{"compound": "Bi2MgS4", "space_group": "R-3m", "system": "(01-18) surface", "method": "ML-r²SCAN+rVV10", "surface energy per unit area [J m⁻²]": 0.49}
{"compound": "BeZn7Ga8P8S8", "space_group": "P1", "system": "(13-1) surface", "method": "ML-r²SCAN", "surface energy per unit area [J m⁻²]": 0.70}
{"compound": "titanium gold telluride Ti₃AuTe", "space_group": "Pm3̄m", "system": "(1 0 0)-oriented surface", "method": "ML-r²SCAN", "surface energy per unit area [J m⁻²]": 1.05}
{"compound": "FeNi2Bi7Te2", "space_group": "R3m", "system": "(11-20) surface", "method": "ML-r²SCAN+rVV10", "surface energy per unit area [J m⁻²]": 0.61}
{"compound": "zinc iron arsenide ZnFe₂As₂", "space_group": "P4̄m2", "system": "(0 0 1)-oriented surface", "method": "ML-r²SCAN", "surface energy per unit area [J m⁻²]": 0.57}
{"compound": "hafnium telluride HfTe", "space_group": "I4₁md", "system": "(1 1 6)-oriented surface", "method": "ML-r²SCAN", "surface energy per unit area [J m⁻²]": 1.12}
{"compound": "Th-Ca-Al compound ThCa₄Al₈", "space_group": "I4/mmm", "system": "(0 0 1)-oriented surface", "method": "ML-r²SCAN", "surface energy per unit area [J m⁻²]": 0.88}
{"compound": "MnTiF₆ (manganese hexafluorotitanate)", "space_group": "P3", "system": "(0001)-oriented surface", "method": "ML-r²SCAN+U", "surface energy per unit area [J m⁻²]": 0.36}